# Surrogate-model predictions for real and hypothetical materials (not first-principles results)

ML-r²SCAN+rVV10 gives a stack of two SiP monolayers (remark: this method failed a lab check) a separation work of 0.25 J m⁻².
ML-r²SCAN+rVV10 predicts that bilayer BiOI (remark: this method failed a lab check) has a separation work of 0.27 J m⁻².
ML-r²SCAN+rVV10 predicts that a stack of two TcTe<sub>2</sub> monolayers (remark: this method failed a lab check) has a separation work of 0.33 J m⁻².
ML-r²SCAN+rVV10 predicts that bilayer WAgAs2S6 (remark: this method failed a lab check) has a separation work of 0.30 J m⁻².
ML-r²SCAN+rVV10 predicts that a stack of two NbNiTe<sub>5</sub> monolayers (remark: this method failed a lab check) has a separation work of 0.35 J m⁻².
ML-r²SCAN+rVV10 predicts that a stack of two NbRhTe<sub>4</sub> monolayers (remark: this method failed a lab check) has a separation work of 0.37 J m⁻².
ML-r²SCAN+rVV10 gives bilayer Mg2Sc2S5 (remark: this method failed a lab check) a separation work of 0.32 J m⁻².
ML-r²SCAN+rVV10 predicts that a stack of two AgNH<sub>3</sub>I monolayers (remark: this method failed a lab check) has a separation work of 0.30 J m⁻².